{"compound": "amorphous Zr81Ta11Ca8 oxide", "method": "ML-DFT-r2SCAN", "remark": "a learned potential made the glass", "static k value": 23}
{"compound": "amorphous Si₀.₅₅Ta₀.₄₅O₂.₂₂₅", "method": "ML-DFT-r2SCAN", "remark": "a learned potential made the glass", "static k value": 8}
{"compound": "amorphous Si74Zr23Ti3 oxide", "method": "ML-DFT-r2SCAN", "remark": "a learned potential made the glass", "static k value": 6.1}
{"compound": "amorphous Si40N31H15C14 at 2.235 g/cm³", "method": "ML-DFT-r2SCAN", "remark": "a learned potential made the glass", "static k value": 7.3}